Estimated by a model fitted to DFT

At the ML-HSE06 level, F on O's site next to interstitial Cu in α-Al2O3 shows a binding energy (positive if they attract) (F_O(+1) + Cu_i(+1) → F_O–Cu_i(+2)) of -0.23 eV.
According to ML-HSE06, the Mn_Ga-Sr_Ga complex in wurtzite GaN has a binding energy (positive if they attract) (Mn_Ga(+1) + Sr_Ga(0) → Mn_Ga–Sr_Ga(+1)) of 1.13 eV.
At the ML-HSE06 level, a nearest-neighbor pair of Si at a Ga site and Cu on the Ga site in In0.5Ga0.5As, with In and Ga in alternate (001) planes (the real alloy is mostly random) shows a binding energy of the complex formed via Cu_Ga(-2) + Si_Ga(+1) → Cu_Ga–Si_Ga(-1) of 0.56 eV.
According to surrogate HSE06, Mg on Zr's site next to Mn on Zr's site in zircon, ZrSiO4 has a reaction energy gain for Mg_Zr(+1) + Mn_Zr(+1) → Mg_Zr–Mn_Zr(+2) of 0.18 eV.
At the surrogate HSE06 level, Ba on W's site next to Ta on W's site in bulk 2H-WS2 shows a binding energy of the neutral pair of 0.64 eV.
According to ML-estimated HSE06, a nearest-neighbor pair of niobium at a hafnium site and arsenic replacing a hafnium atom in monoclinic HfO2 has an association energy for As_Hf(-1) + Nb_Hf(-1) → As_Hf–Nb_Hf(-2) of 0.02 eV.
According to ML-predicted HSE06, a single Mg atom replacing Zn directly beside an extra Fe atom between lattice sites in InGaZnO4 (P2/m) (an ordered alloy) has a binding energy associated with Mg_Zn(0) + Fe_i(+3) → Mg_Zn–Fe_i(+3) of -0.02 eV.
At the ML-HSE06 level, the Ca_B-Ga_B complex in BN (F-43m) shows an energy lowering upon pairing, Ca_B(+1) + Ga_B(0) → Ca_B–Ga_B(+1) of 0.41 eV.
At the ML-HSE06 level, the Te_O-H_i complex in cassiterite (SnO2) shows a charge-conserving binding energy for Te_O(+4) + H_i(+1) → Te_O–H_i(+5) of -0.87 eV.
According to ML-estimated HSE06, Y on the Si sublattice with substitutional Li on the Si site as its nearest neighbour in alpha-quartz SiO2 has a defect-pair binding energy for Li_Si(-3) + Y_Si(-1) → Li_Si–Y_Si(-4) of -1.75 eV.
According to estimated HSE06, the Mn_Zr-P_Zr pair in monoclinic ZrO2 has a binding energy (positive if they attract) (between neutral defects) of 2.89 eV.
According to surrogate HSE06, the Mg_Y-Be_i complex in bixbyite Y2O3 has a binding energy when E_F lies at the conduction band's bottom of 0.21 eV.
According to ML-HSE06, the Mn-on-Al substitution next to Hf substituting for Al in w-AlN has a binding energy (positive if they attract) (Hf_Al(+1) + Mn_Al(+2) → Hf_Al–Mn_Al(+3)) of -1.06 eV.
At the estimated HSE06 level, a vacancy left by a missing Zr atom as a nearest neighbour of an interstitial F atom in Hf0.5Zr0.5O2 in hafnia's polar orthorhombic form, with Hf and Zr in alternate (001) planes shows a binding energy (positive if they attract) (v_Zr(-2) + F_i(-1) → v_Zr–F_i(-3)) of 1.53 eV.
According to ML-predicted HSE06, the As_F-Co_i pair in CaF2 (Fm-3m) has a binding energy for all-neutral constituents of 3.93 eV.
According to ML-predicted HSE06, a complex of the Si vacancy and an extra, interstitial Mn atom in Si-I has a binding energy (positive if they attract) (v_Si(-1) + Mn_i(0) → v_Si–Mn_i(-1)) of 2.93 eV.
At the ML-estimated HSE06 level, the Hf_Ge-Li_Ge complex in rutile GeO2 (P42/mnm) shows an energy gain upon Hf_Ge(0) + Li_Ge(+1) → Hf_Ge–Li_Ge(+1) of 0.48 eV.
At the surrogate HSE06 level, substitutional rhenium on the silicon sublattice paired with zirconium replacing a silicon atom in β-Si3N4 shows an energy released by the reaction Re_Si(-1) + Zr_Si(-1) → Re_Si–Zr_Si(-2) of 0.58 eV.
According to surrogate HSE06, Cl on O's site next to S on O's site in zircon-type HfSiO4 has a pair binding energy for a Fermi level at the valence band's top of -0.94 eV.
At the surrogate HSE06 level, a nearest-neighbor pair of an extra, interstitial O atom and F replacing an O atom in c-In2O3 shows a binding energy for F_O(+1) + O_i(-2) → F_O–O_i(-1) of 1.88 eV.
At the surrogate HSE06 level, a nearest-neighbor pair of Li replacing an Al atom and a F_As substitution in zinc-blende AlAs shows a binding energy (positive if they attract) (F_As(+2) + Li_Al(-1) → F_As–Li_Al(+1)) of 1.97 eV.
According to surrogate HSE06, interstitial zinc beside an aluminum atom occupying a zinc site in zinc-blende ZnTe has an association energy for Al_Zn(+1) + Zn_i(0) → Al_Zn–Zn_i(+1) of 0.31 eV.
According to ML-predicted HSE06, the Te-on-Sb substitution as a nearest neighbour of a single Cr interstitial in zinc-blende GaSb (F-43m) has a binding energy (positive if they attract) (Fermi level at the conduction band's bottom) of 0.25 eV.
At the ML-HSE06 level, the Ca_Zn-Li_i pair in wurtzite ZnO shows a binding energy with the Fermi level at the conduction band's bottom of 0.06 eV.
At the ML-predicted HSE06 level, Mo at a Ga site next to Y at a Ga site in β-Ga2O3 (C2/m) shows a binding energy associated with Mo_Ga(+3) + Y_Ga(0) → Mo_Ga–Y_Ga(+3) of 0.02 eV.
According to ML-HSE06, one Ca atom in place of a host Be atom and the C_O substitutional defect side by side in wurtzite BeO (P63mc) has a binding energy (positive if they attract) (between neutral defects) of 1.03 eV.
According to ML-predicted HSE06, a nearest-neighbor pair of a Li interstitial and P on the O site in Si2N2O (Cmc21) has a fixed-charge binding energy for P_O(0) + Li_i(+1) → P_O–Li_i(+1) of 0.34 eV.
At the ML-estimated HSE06 level, a complex of B on the C sublattice and one Li atom in an interstitial position at nearest-neighbour separation in 4H-SiC shows a binding energy (positive if they attract) (B_C(0) + Li_i(+1) → B_C–Li_i(+1)) of 0.63 eV.
According to ML-estimated HSE06, the Ti_Cd-Zn_Cd complex in zinc-blende CdTe has an equilibrium binding energy at the conduction band's bottom of 0.04 eV.
At the ML-predicted HSE06 level, the W_Mo-Y_Mo complex in bulk 2H-MoS2 shows a binding energy for W_Mo(0) + Y_Mo(-1) → W_Mo–Y_Mo(-1) of -0.04 eV.
At the ML-estimated HSE06 level, the Ni_Ga-V_Ga pair in zinc-blende GaAs shows a binding energy with pair and constituents neutral of 0.36 eV.
At the ML-HSE06 level, the Al_Sc-Ti_Sc pair in bixbyite Sc2O3 shows a pair binding energy (Al_Sc(+1) + Ti_Sc(+1) → Al_Sc–Ti_Sc(+2)) of -0.07 eV.